CsPbSbI₆ (P312, no. 149) by ML-r2SCAN+rVV10 → CBM effective mass 0.72 m0
SiGe (Ge content 62.5%)/SiSn (Sn content 3.125%) heterojunction on a (001) Ge substrate by ML-HSE06+SOC (remark: this method failed a lab check) → band offset VBM(Si₀.₃₇₅Ge₀.₆₂₅) − VBM(Si₀.₉₆₈₇₅Sn₀.₀₃₁₂₅) 0.26 eV
titanium disulfide contact to ML gallium telluride by ML-r2SCAN+rVV10 with HSE06 band edges (remark: this method failed a lab check) → Schottky barrier height for electrons 1.81 eV
FeNi₇Co₂ (P-1, no. 2) by ML-DFT (r2SCAN) → plasma frequency 5.72 eV
Lu₄Al₄Si₃Ge (P4/mmm, no. 123) by ML-DFT (r2SCAN) → predicted band gap 0.00 eV
SeS2 (C2) by ML-r2SCAN+rVV10 → bulk modulus K 15.5 GPa
β-Al₀.₅In₀.₅GaO₃/β-Ga₂O₃ heterojunction on a (−201) β-Ga₂O₃ substrate by an ML model of a dielectric-dependent hybrid+SOC (remark: this method failed a lab check) → band offset CBM(β-Ga₂O₃) − CBM(β-Al₀.₅In₀.₅GaO₃) -0.10 eV
V₂Hf₃Te₄ (C2/m, no. 12) by ML-DFT (r2SCAN) → predicted band gap 0.00 eV